Within ML-r2SCAN+rVV10 with HSE06 band edges, P63/mmc Re(10-10) on I-42d AgGaS2(101) (remark: this method failed a lab check) is found to have an n-type SBH of 0.8 eV.
Within ML-r2SCANh, BaZr3ZnO8 (space group #218) (remark: without LO-TO splitting) is found to have an ω_max(Γ) of 724 cm⁻¹.
Within ML-optB86b-vdW, the (116) face of Sn3Te2 (space group #139) is found to have a surface energy σ of 0.3 J/m2.
Within ML-r2SCAN+rVV10, the (100) face of KBaCeSbO6 (space group #216) is found to have an ionization potential (IP) of 4.5 eV.